Calculated results with some random noise added

- 4H-carborundum, complex of a vanadium substitutional on Si and a F substitutional on C: approximate HSE06 binding energy (positive if they attract) (F_C(+1) + vanadium_Si(+1) → F_C–vanadium_Si(+2)) 1.64 eV
- diamond, substitutional N on the C sublattice paired with a P_C substitution: approximate HSE06 pair binding energy at total charge +1 0.31 eV
- bulk 2H-MoS2, C_S-H_i complex: approximate HSE06 binding energy for all-neutral constituents 3.32 eV
- HfO2 in Pca21, H_i defect and a single Zr atom replacing Hf on neighbouring sites: approximate HSE06 energy lowering upon pairing, Zr_Hf(0) + H_i(+1) → Zr_Hf–H_i(+1) 0.01 eV
- cubic In2O3, C_O-Ti_In complex: approximate HSE06 neutral-state association energy 0.74 eV
- crystalline InGaZnO4, with Ga and Zn ordered in rows, Li at a Zn site next to a F_i interstitial: approximate HSE06 (remark: Li_Zn–F_i can rearrange into a lower defect; F_i can rearrange into a lower defect) binding energy at E_F = the conduction band's bottom -0.24 eV
- wurtzite GaN in P63mc, 1NN complex of the Sc_Ga substitutional defect with In occupying one Ga site: approximate HSE06 binding energy (Fermi level at the valence band's top) 0.23 eV
- diamond cubic Si in Fd-3m, complex of C substituting for Si and a N atom at an interstitial site: approximate HSE06 neutral binding energy 0.77 eV
- zinc-blende GaAs, interstitial H and Te on the As sublattice on neighbouring sites: approximate HSE06 Fermi-level-dependent binding energy at mid-gap 0.43 eV
- β-Ga2O3, Mg on Ga's site next to N on O's site: approximate HSE06 reaction energy gain for Mg_Ga(-1) + N_O(0) → Mg_Ga–N_O(-1) -0.14 eV
- 2H-WS2 in P63/mmc, missing S atom beside Cl on the S site: approximate HSE06 Fermi-level-dependent binding energy at mid-gap 0.76 eV
- α-Al2O3, interstitial H atom immediately neighbouring Ca at a site normally held by Al: approximate HSE06 binding energy (positive if they attract) (Ca_Al(0) + H_i(+1) → Ca_Al–H_i(+1)) 0.38 eV
- anatase TiO2, F on the O site next to Mg in place of one Ti atom: approximate HSE06 binding energy of the complex formed via F_O(+1) + Mg_Ti(-2) → F_O–Mg_Ti(-1) 0.52 eV
- Hf0.5Zr0.5O2 in hafnia's polar orthorhombic form, with Hf and Zr in alternate (001) planes, Hf vacancy beside F on the O site: approximate HSE06 (remark: F_O–v_Hf(+1) can rearrange into a lower defect; the host may rearrange around F_O–v_Hf(+1); F_O–v_Hf can rearrange into a lower defect; v_Hf(0) can rearrange into a lower defect; the host may rearrange around v_Hf(0); v_Hf can rearrange into a lower defect) fixed-charge binding energy for F_O(+1) + v_Hf(0) → F_O–v_Hf(+1) 0.81 eV
- Si2N2O in Cmc21, C atom occupying a N site beside Al substituting for Si: approximate HSE06 (remark: the host may rearrange around Al_Si–C_N(+2)) complex binding energy with E_F at the valence band's top 2.19 eV
- monoclinic ZrO2, N_O substitution beside La in place of one Zr atom: approximate HSE06 binding energy (positive if they attract) (Fermi level at mid-gap) -0.51 eV
- β-Si3N4, complex of C at a site normally held by Si and C substituting for N at nearest-neighbour separation: approximate HSE06 binding energy of the 0 complex 1.06 eV
- alpha-quartz SiO2 in P3221, single K interstitial paired with the Sn-on-Si substitution at nearest-neighbour distance: approximate HSE06 binding energy associated with Sn_Si(0) + K_i(+1) → Sn_Si–K_i(+1) 0.77 eV
- zinc-blende SiGe in F-43m, nearest-neighbor pair of an O interstitial and a H_i interstitial, an ordered alloy: approximate HSE06 binding energy (positive if they attract) (between neutral defects) 0.03 eV
- zinc-blende InP, C_P-V_P pair: approximate HSE06 binding energy associated with C_P(-1) + v_P(+3) → C_P–v_P(+2) 0.34 eV
- zinc-blende AlAs, Be on Al's site next to interstitial H: approximate HSE06 (remark: Be_Al–H_i(-2) is lower with its parts further apart) binding energy (positive if they attract) (Be_Al(-1) + H_i(-1) → Be_Al–H_i(-2)) 0.1 eV
- hexagonal La2O3, complex of a F atom occupying an O site and Sr replacing a La atom: approximate HSE06 binding energy (attraction positive) for F_O(-1) + Sr_La(-1) → F_O–Sr_La(-2) 0.14 eV
- CaF2 in Fm-3m, complex of the Ca vacancy and an extra, interstitial F atom: approximate HSE06 (remark: the host may rearrange around v_Ca(0)) binding energy associated with v_Ca(0) + F_i(0) → v_Ca–F_i(0) 1.4 eV
- cubic Sc2O3 in Ia-3, zirconium at a scandium site beside silicon in place of one scandium atom: approximate HSE06 binding energy (attraction positive) for Si_Sc(+1) + Zr_Sc(+1) → Si_Sc–Zr_Sc(+2) -0.31 eV